A fitted model's guesses (not calculations):

Calculations on Zr4CuAs (P4/mcc) with ML-r2SCAN yield a shear modulus of 50 GPa. Calculations on the mercury iron fluoride HgFeF₅ (C2/c, No. 15) with ML-r2SCAN+U yield a shear modulus of 22.9 GPa.